Estimated by a model fitted to DFT

compound; functional; remark; result
TiN (001)/N-terminated antiperovskite-structured Ti₃AlN (001) stack; ML-estimated r2SCAN+rVV10; this method has passed no lab check, and failed one on pairs that react; ideal work of separation (W_sep) 2.65 J/m²
ZrTe₅ (010) [Cmcm] grown on GaAs (111)A [F4̄3m]; ML-estimated r2SCAN+rVV10; this method failed a lab check: work of separation; separation work 0.5 J/m²
MgAg (110) [Pm3̄m] grown on HfSi (001) [Pnma]; ML-estimated r2SCAN+rVV10; -; separation work 2.2 J/m²
Ni₃Ge (100) [Pm3̄m] grown on SiO₂ (001) [P4₁2₁2]; ML-estimated r2SCAN+rVV10; this method failed a lab check: work of separation; separation work 2.47 J/m²
I4/mmm Mn2Au(103) on I41md NbAs(101); ML-estimated r2SCAN+rVV10; -; separation work 2.8 J/m²
P63mc ZnO(11-20) on C2/c LaNbO4(010); ML-estimated r2SCAN+rVV10; -; separation work 1.5 J/m²
La (0001) [P6₃/mmc] grown on Hf₃Al₃C₅ (0001) [P6₃/mmc]; ML-estimated r2SCAN+rVV10; -; separation work 2.31 J/m²
Co₂MnSn (100) [Fm3̄m] grown on Zr₅Si₃ (101̄0) [P6₃/mcm]; ML-estimated r2SCAN+rVV10; -; separation work 4.43 J/m²
Bi(0001) on NaTaO3(001) (orthorhombic perovskite structure); ML-estimated r2SCAN+rVV10; this method failed a lab check: a work of adhesion's change between two substrates; ideal work of separation (W_sep) 0.33 J/m²
Pd (111)/orthorhombic perovskite-structured CaZrO₃ (001) stack; ML-estimated r2SCAN+rVV10; this method failed a lab check: a work of adhesion's change between two substrates; ideal work of separation (W_sep) 1.36 J/m²
TaAs₂ (101̄) [C2/m] grown on SiO₂ (101) [I4̄2d]; ML-estimated r2SCAN+rVV10; this method failed a lab check: work of separation; separation work 1.51 J/m²
V₃B₂ (100) [P4/mbm] grown on Pt₃Ge (112) [I4/mcm]; ML-estimated r2SCAN+rVV10; -; separation work 5.16 J/m²
Os (0001)/SiO₂ (100) (rutile type) stack; ML-estimated r2SCAN+rVV10; this method failed a lab check: a work of adhesion's change between two substrates; ideal work of separation (W_sep) 0.46 J/m²
Pm-3n Nb3Ge(111) on Pnma MoGe2(001); ML-estimated r2SCAN+rVV10; -; separation work 4.26 J/m²
P6/mmm ScB2(11-20) on Pnma PdGe(101); ML-estimated r2SCAN+rVV10; -; separation work 3.07 J/m²
V₂AlC (0001) [P6₃/mmc] grown on CuAl₂ (110) [I4/mcm]; ML-estimated r2SCAN+rVV10; -; separation work 4.67 J/m²
HfB₂ (0001) [P6/mmm] grown on ZrB₁₂ (100) [Fm3̄m]; ML-estimated r2SCAN+rVV10; -; separation work 5.44 J/m²
Ni₃Sn₄ (100) [C2/m] grown on CsS (011) [Immm]; ML-estimated r2SCAN+rVV10; this method failed a lab check: work of separation; separation work 1.03 J/m²
Cr (111) [Im3̄m] grown on Ir (111) [Fm3̄m]; ML-estimated r2SCAN+rVV10; -; separation work 5.16 J/m²
Ti (101̄0) [P6₃/mmc] grown on BaHBr (001) [P4/nmm]; ML-estimated r2SCAN+rVV10; this method failed a lab check: work of separation; separation work 0.88 J/m²
CuAu (001) [P4/mmm] grown on TiGa₃ (112) [I4/mmm]; ML-estimated r2SCAN+rVV10; -; separation work 2.95 J/m²
Pm-3m VTc(110) on R-3m CdCN2(11-20); ML-estimated r2SCAN+rVV10; this method failed a lab check: work of separation; separation work 2.04 J/m²
TiN(001) on Hf-ended SrHfO3(010) (orthorhombic perovskite structure); ML-estimated r2SCAN+rVV10; this method failed a lab check: a work of adhesion's change between two substrates; ideal work of separation (W_sep) 2.43 J/m²
Nb₂B₃ (111) [Cmcm] grown on ZrH₂ (101) [I4/mmm]; ML-estimated r2SCAN+rVV10; -; separation work 2.67 J/m²
TiSi (001) [Pnma] grown on Ta₂O₅ (100) [C2/c]; ML-estimated r2SCAN+rVV10; this method failed a lab check: work of separation; separation work 1.15 J/m²
SrTl (100) [Pm3̄m] grown on LaSeF (101̄0) [P6₃/mmc]; ML-estimated r2SCAN+rVV10; this method failed a lab check: work of separation; separation work 0.97 J/m²
CsICl₂ (101̄1) [R3̄m] grown on GaSe (0001) [P6₃/mmc]; ML-estimated r2SCAN+rVV10; -; separation work 0.21 J/m²
TaAs (001) [I4₁md] grown on Rb₂Se (111) [Fm3̄m]; ML-estimated r2SCAN+rVV10; this method failed a lab check: work of separation; separation work 0.64 J/m²
Co₂MnSi (111) [Fm3̄m] grown on CuInS₂ (101) [I4̄2d]; ML-estimated r2SCAN+rVV10; this method failed a lab check: work of separation; separation work 2.35 J/m²
TiC (100) [Fm3̄m] grown on V (110) [Im3̄m]; ML-estimated r2SCAN+rVV10; -; separation work 4.39 J/m²
Cmcm BaPd(010) on P42/mnm MgF2(101); ML-estimated r2SCAN+rVV10; this method failed a lab check: work of separation; separation work 0.54 J/m²
LaYO₃ (110) [Pnma] grown on Ba₂BiSbO₆ (0001) [R3̄]; ML-estimated r2SCAN+rVV10; -; separation work 1.82 J/m²